| Compound | Symmetry | Method | sub-gap reflectivity R |
|---|---|---|---|
| monoclinic Ca3Si8P14 | P21/c | ML-HSE06 | 0.25 |